Compound	Space group	Case	Functional	Ionization energy [eV]
MgMnO3 ilmenite	-	(01-15) face, from the bulk band edges	ML-r2SCAN+U	7.7
lithium zirconium selenide (Li2ZrSe3)	No. 12	(111) face, from the bulk band edges	ML-HSE	5.6
Ra3Sb2O	Pbam	(010) surface, from the bulk band edges	ML-r2SCAN+rVV10	1.8
TlBiP2S6	P21	(100) surface, from the bulk band edges	ML-r²SCAN	6.2
La2VBiAsPO12	No. 2	(01-1) face, from the bulk band edges	ML-r²SCAN	7.1
CaNi(TiO3)2	No. 148	(01-12) face, from the bulk band edges	ML-r2SCAN+U	6.7
Cs2KNi2IO9	P-1	(010) surface, from the bulk band edges	ML-HSE	5.6
potassium beryllium fluoride (K3BeF5)	No. 140	(111) face, from the bulk band edges	ML-HSE	7.8
Ca3Ta6Si4O26	No. 189	(10-10) face, from the bulk band edges	ML-HSE	9.1
CaTeO3	No. 63	(130) face, from the bulk band edges	ML-r²SCAN	5.1
CsNaTcF6	P-31c	(0001) surface, from the bulk band edges	ML-HSE	6.2
rubidium mercury bromide (Rb2HgBr4)	No. 62	(001) face, from the bulk band edges	ML-r2SCAN+rVV10	6.2
silver gadolinium oxide (AgGdO2)	No. 166	(01-12) face, from the bulk band edges	ML-HSE	5.9
Cs2Pb4O7	P-1	(032) surface, from the bulk band edges	ML-HSE	5.1
Y3VO5(OH)3	No. 11	(20-1) face, from the bulk band edges	ML-r2SCAN+U	4.1
cubic Lu2O3	-	(111) face, from the bulk band edges	ML-r²SCAN	6.2
lanthanum iron oxide (La3FeO7)	No. 63	(110) face, from the bulk band edges	ML-HSE	5.7
strontium zinc fluoride (SrZn2F6)	No. 162	(11-20) face, from the bulk band edges	ML-r²SCAN	8.4
CsSbF6	No. 225	(111) face, from the bulk band edges	ML-HSE	10.9
potassium copper niobium selenide (K2CuNbSe4)	No. 70	(111) face, from the bulk band edges	ML-HSE	4.8
Na4V5O2F25	No. 148	(10-14) face, from the bulk band edges	ML-HSE	10.8
Ca3AsI3	No. 214	(100) face, from the bulk band edges	ML-r2SCAN+rVV10	4.9
PO	No. 35	(001) face, from the bulk band edges	ML-r2SCAN+rVV10	5.8
calcium niobium fluoride (CaNbF7)	No. 11	(012) face, from the bulk band edges	ML-r²SCAN	10.1